ML-r2SCAN meta-GGA predicts that orthorhombic SrCuIn5 (space group Cmmm) has a CIE 1976 lightness of 89.9.
ML-r²SCAN + SOC gives tetragonal Na2CaH4 (space group I41/acd) a valence-band spin splitting Δv of 0.00 meV.
ML-r2SCAN meta-GGA predicts that orthorhombic TaMn3 (space group Pmmn) has an elastic stiffness constant C33 of 238 GPa.
ML-r2SCAN meta-GGA predicts that cubic Ca2SnPd2Pb (space group F-43m) has a heat capacity per unit mass at constant volume and 298 K of 0.235 kJ/(kg K).